* Ba2Y3Ta3Cd4O18 [C2/m], (001) surface, from the bulk band edges: ML-HSE06 ionization potential (IP) 5.88 eV
* BrFeO2Sr(51-2) [C2/m, no. 12], from the bulk band edges: ML-r²SCAN+U ionization potential (IP) 5.98 eV
* Li2O3Pd(131) [C2/m, no. 12], from the bulk band edges: ML-r2SCAN ionization potential (IP) 5.96 eV
* F2Na5PS4(010) [Amm2, no. 38], from the bulk band edges: ML-r2SCAN ionization potential (IP) 4.73 eV